Source of all values: a machine-learned model estimating the named method's output, not calculations or measurements. Some random noise has been added.

Density functional theory with ML-estimated r2SCAN puts the segregation energy per dopant atom for one Zn atom in an interstitial position located at the Si(111)/Ta5Si3 (relaxed from COD 1528331) boundary (remark: an idealized interface) at about -1.3 eV.
Modelling one Na atom in an interstitial position placed at the Rh-on-Ge(110) interface (remark: an idealized interface) with ML-estimated r2SCAN, one finds that the interface segregation energy (lowest-energy interface site minus semiconductor bulk site) is about -1.8 eV.
ML-estimated r2SCAN predicts the interface segregation energy (lowest-energy interface site minus semiconductor bulk site) for the N-on-Si substitution in the interfacial region of amorphous Si0.9Ge0.1O2/Si(001) (remark: an idealized interface; a learned potential made the glass) to be about -1.7 eV.
Using ML-estimated r2SCAN, we find that the interfacial dopant segregation energy for the Nb_i defect in the interfacial region of Cd/Si(111) (remark: an idealized interface) is -1.3 eV.
The ML-estimated r2SCAN prediction for the segregation energy (minimum dopant energy over interface sites minus its energy within the semiconductor) of interstitial Mo in the interfacial region of ZrGe2/Ge(111) (remark: an idealized interface) is -3.03 eV.
What does ML-estimated r2SCAN give for the minimum segregation energy (interface minus semiconductor interior, at the most favourable site) of ScNiGa2 on Si(001) with interstitial O at the interface (remark: an idealized interface)? -0.7 eV.
For the Sb_Si substitutional defect at the plane of contact between V and Si(110) (remark: an idealized interface), we find the ML-estimated r2SCAN interface segregation energy (referenced to the dopant inside the semiconductor, negative if the best interface site attracts it) to be about -0.8 eV.
As for an extra Pt atom between lattice sites at the interface between TiNi2Ga and Si(111) (remark: an idealized interface), the dopant segregation energy (best interface site relative to the semiconductor interior, negative if the interface is preferred) with ML-estimated r2SCAN comes out at about -1.4 eV.
As for one Zr atom in an interstitial position at the boundary between Si(001) and a film of LaB6 (relaxed from COD 2104747) (remark: an idealized interface), the segregation energy (minimum dopant energy over interface sites minus its energy within the semiconductor) with ML-estimated r2SCAN comes out at about -2.9 eV.
If you need the dopant segregation energy (best interface site relative to the semiconductor interior, negative if the interface is preferred) for the C-on-Si substitution sitting between the Ag (fcc) film and the Si(110) surface (remark: an idealized interface), ML-estimated r2SCAN gives -0.6 eV.
If you need the segregation energy per atom (most stable interface position minus a position inside the semiconductor) for the H interstitial at the junction of Eu and Si(001) (remark: an idealized interface), ML-estimated r2SCAN gives -5.2 eV.
ML-estimated r2SCAN predicts the dopant segregation energy (positive if the dopant prefers the semiconductor interior to every interface site) for the Cu interstitial sitting between the Ag (fcc) film and the Ge(001) surface (remark: an idealized interface) to be about -1.4 eV.
Question: For an extra S atom between lattice sites located at the Si(110)/Ti3Rh5 boundary (remark: an idealized interface), what is the dopant segregation energy (positive if the dopant prefers the semiconductor interior to every interface site) in ML-estimated r2SCAN? Answer: -2.7 eV.
The short answer is that the ML-estimated r2SCAN segregation energy (final minus initial energy as the dopant leaves the semiconductor interior for the best interface site) for Mg substituting for Ge at an interface site in the VRh3/Ge(001) stack (remark: an idealized interface) is about -2.24 eV.
Question: For an interface between Li and Ge(111) containing C at an interstitial site (remark: an idealized interface), what is the dopant segregation energy (positive if the dopant prefers the semiconductor interior to every interface site) in ML-estimated r2SCAN? Answer: -2.8 eV.
Estimated dopant segregation energy for an extra Na atom between lattice sites where YGe meets Si(001) (remark: an idealized interface) (ML-estimated r2SCAN): -0.9 eV.
